Machine-learning estimates, not calculations

| Crystal | System | Theory | Remark | Transition level ε(-2/-1) measured from the VBM [eV] |
|---|---|---|---|---|
| monoclinic HfO2 | Sn–Cu defect pair (SnHf–CuHf) | estimated DFT-HSE06 | shallow levels aren't counted | 2.02 |